Machine-learning estimates, not calculations

ML-estimated HSE06 run on 4H-SiC (P63mc), complex of the Ti-on-Si substitution and Sn occupying one C site at nearest-neighbour separation (remark: shallow levels aren't counted) finished: position of the 0/-1 level above the VBM = 2.99 eV
ML-predicted HSE06 run on β-Ga2O3 (C2/m), Be_Ga-Co_i complex finished: pair binding energy for a Fermi level at the host's own trapped hole's level = 0.74 eV
estimated HSE06 run on theta-Al2O3, Ga_Al-Ge_Al pair finished: charge-conserving binding energy for Ga_Al(0) + Ge_Al(+1) → Ga_Al–Ge_Al(+1) = -0.01 eV
ML-predicted HSE06 run on HfO2 (Pca21), Mo_Hf-Li_i pair (remark: shallow levels aren't counted) finished: transition level above valence band (-3/-5) = 5.75 eV
ML-HSE06 run on wurtzite GaN (P63mc), interstitial Be and the Ti_Ga substitutional defect side by side finished: binding energy associated with Ti_Ga(0) + Be_i(+2) + e⁻ → Ti_Ga–Be_i(+1) = 0.68 eV
ML-r2SCAN run on monoclinic ZrO2, Zn_Zr–V_Zr pair with charge -6 finished: migration enthalpy = 2.13 eV
ML-estimated HSE06 run on alpha-quartz SiO2 (P3221), K on the Si site next to S substituting for O (remark: shallow levels aren't counted) finished: +2/+1 level, VBM-referenced = 2.12 eV